Estimated by a model fitted to DFT

Q: What does ML-estimated r²SCAN+rVV10 give for Fm-3m BaS(100) on Pm-3m Na3OCl(110)?
A: The work of interfacial separation is 0.4 J/m².

Q: What does ML-estimated r²SCAN+rVV10 give for P42/mnm MoO2(100) on F-43m BeS(110) (remark: this method failed a lab check: work of separation)?
A: The work of interfacial separation is 1.9 J/m².

Task: estimate the ML-estimated r²SCAN+rVV10 result for Ti₄O₅ (101) (I4/m)/CaMg₂As₂ (101̄1) (P3̄m1) (remark: this method failed a lab check: work of separation).
Answer: work of interfacial separation 1.4 J/m²

Task: estimate the ML-estimated r²SCAN+rVV10 result for TaSe₃ (102̄) (P2₁/m)/RbBr (100) (Fm3̄m) (remark: this method failed a lab check: work of separation).
Answer: work of interfacial separation 0.2 J/m²